Machine-learning estimates, not calculations

crystal  symmetry  system  functional  remark  result
monoclinic ZrO2  P21/c  one Ga atom in place of a host Zr atom immediately neighbouring B occupying one Zr site  ML-HSE06  -  binding energy associated with B_Zr(+1) + Ga_Zr(0) → B_Zr–Ga_Zr(+1) 1.36 eV
3C-SiC  -  1NN complex of Ni at an interstitial site with the Cu interstitial  ML-HSE06  -  binding energy (positive if they attract) (between neutral defects) 0.42 eV
hexagonal La2O3  -  B_La substitution next to a Sr_La substitution  ML-HSE06  shallow levels aren't counted  (-1/-3) level measured from the valence band maximum 4.75 eV
InGaAs2  P-4m2  F_As bound to a nearest-neighbour As vacancy [+3], ordered zinc-blende  ML-HSE06  -  kinetic barrier to long-range diffusion 2.24 eV
ZB InP  -  Ti on In's site next to a vacancy of In  ML-predicted HSE06  -  binding energy (Fermi level at the conduction band's bottom) 0.74 eV
polar orthorhombic HfO2  -  diffusing Ru interstitials in the +1 charge state  ML-r2SCAN  -  migration enthalpy 2.46 eV
α-Al2O3  -  Hf_Al substitutional defect immediately neighbouring the Ba_Al substitutional defect  ML-HSE06  shallow levels aren't counted  (-1/-2) level measured from the valence band maximum 7.65 eV
cubic Y2O3  -  substitutional Ti on the Y site with W on the Y sublattice as its nearest neighbour  ML-HSE06  -  binding energy (positive if they attract) (Ti_Y(+1) + W_Y(+1) → Ti_Y–W_Y(+2)) 0.17 eV
α-quartz SiO2  -  Cu atom at an interstitial site next to interstitial Cu  ML-predicted HSE06  -  binding energy when E_F lies at the valence band's top -2.76 eV
silicon  -  complex of one Mn atom in an interstitial position and substitutional Pd on the Si site at nearest-neighbour separation  ML-estimated HSE06  shallow levels aren't counted  energy of the 0/-1 transition above the valence band top 0.99 eV
β-Si3N4  -  nearest-neighbour configuration of the Sn_Si substitutional defect and P at a site normally held by Si  ML-predicted HSE06  shallow levels aren't counted  location of ε(-3/-5) above the valence band edge 5.63 eV
zinc-blende BAs  -  H interstitial adjacent to an interstitial F atom  ML-estimated HSE06  -  fixed-charge binding energy (q = 0) 1.5 eV
Ge  Fd-3m  migration of interstitial P, diamond-cubic, charge -1  ML-estimated r2SCAN  -  diffusion barrier 0.62 eV
InGaZnO4  P2/m  nearest-neighbour pair of F occupying one O site and one Si atom in place of a host Zn atom, an ordered alloy  estimated HSE06  -  binding energy at E_F = the valence band's top -0.77 eV
zincblende SiGe  -  C substituting for Ge adjacent to the vanadium interstitial, atomically ordered alloy  ML-estimated HSE  shallow levels aren't counted  transition level ε(0/-1) measured from the VBM 1.1 eV
cuprite Cu2O  -  nearest-neighbor pair of Mg substituting for Cu and a Ga_Cu substitution  ML-HSE06  -  binding energy (positive if they attract) (between neutral defects) -0.15 eV
zinc-blende ZnSe  F-43m  Cl on Se's site next to Y on Zn's site  ML-predicted HSE06  -  binding energy (positive if they attract) (between neutral defects) 0.17 eV
α-quartz GeO2  -  Al atom occupying a Ge site next to an extra, interstitial K atom  ML-HSE06  -  binding energy, neutral complex from neutral partners 4.97 eV
zinc-blende AlAs  -  B atom occupying an Al site paired with a Li atom at an interstitial site  ML-HSE06  -  binding energy with pair and constituents neutral -0.03 eV
anatase TiO2  -  Co interstitial beside C at an O site  surrogate HSE06  -  binding energy (Fermi level at mid-gap) -1.14 eV
β-Ga2O3  -  Al_Ga-N_O pair  ML-estimated HSE06  shallow levels aren't counted  +2/+1 transition level relative to the CBM (downward) 3.13 eV
CaF2  Fm-3m  Na on the Ca site paired with a Li interstitial  ML-estimated HSE06  shallow levels aren't counted  CBM-referenced depth of ε(+1/0) 8.74 eV
Si2N2O  Cmc21  1NN complex of Al on the Si sublattice with Ge at a site normally held by Si  ML-predicted HSE06  shallow levels aren't counted  transition level for 0/-1 relative to the VBM 0.84 eV
AlN  P63mc  migration of interstitial As, wurtzite, charge +1  ML-predicted r2SCAN  -  migration enthalpy 1.1 eV
rhombohedral LaAlO3  -  Ca at a site normally held by Al immediately neighbouring the Si_Al substitutional defect  surrogate HSE06  -  binding energy of the complex formed via Ca_Al(-1) + Si_Al(+1) → Ca_Al–Si_Al(0) 0.3 eV
bixbyite indium oxide  -  interstitial Fe neighboring interstitial vanadium  ML-predicted DFT-HSE06  -  binding energy Eb for (Feᵢ-vanadiumᵢ)[+2] formed from Feᵢ[+1] + vanadiumᵢ[+1] (energy released on pairing) 0.17 eV
α-GaN  -  1NN complex of interstitial Co with Mg occupying one Ga site  ML-HSE06  -  binding energy associated with Mg_Ga(0) + Co_i(+2) → Mg_Ga–Co_i(+2) 1.65 eV
zinc-blende ZnS  -  one As atom in place of a host S atom as a nearest neighbour of the C_S substitutional defect  estimated HSE06  -  binding energy (positive if they attract) (As_S(-1) + C_S(0) → As_S–C_S(-1)) 0.72 eV
Hf0.5Zr0.5O2 in hafnia's polar orthorhombic form, with Hf and Zr in alternate (001) planes  -  Se atom occupying an O site paired with a W_Hf substitution  ML-predicted HSE06  -  reaction energy gain for Se_O(0) + W_Hf(+2) → Se_O–W_Hf(+2) 0.77 eV
bulk 2H-WSe2  -  1NN complex of K at a site normally held by W with B substituting for W  surrogate HSE06  shallow levels aren't counted  transition level above valence band (0/-1) 0.38 eV
rutile SnO2  P42/mnm  In occupying one Sn site adjacent to one P atom in place of a host O atom  ML-predicted HSE06  shallow levels aren't counted  0/-1 ionization level above the VBM 2.38 eV
zinc-blende CdTe  -  F on the Te sublattice immediately neighbouring a single Ti atom replacing Cd  ML-predicted HSE06  -  binding energy (positive if they attract) (between neutral defects) 0.54 eV